Estimates, from a fitted model

Table. ML-estimated band gap energy [electron volts].
ZnSc0.4In1.6Te4 (I-4) is 1.35
Y1.2VBi22.8O41 is 3.06
Pd0.01O0.99 is 3.06
Al2Cl7Li is 7.29
In2Na3S8Sm is 2.47
AlH6Sc is 3.23
BaK2Se2 (Pnma) is 3.23
Pr0.8Er0.2YbO3 is 3.98
Ta3Cr3SiSe10 is 0.32
Tb0.75Lu0.25VO4 is 3.55
Ca2GaLaTe5 is 1.11
Gd0.2Tb0.8Ag3S3 is 1.66
CsCeTe0.16S1.84 is 2.46
Ta2Co0.7Fe0.3O6 is 2.62
In3LiTe5 is 1.39
AlCl2KO3Zn2 is 6.08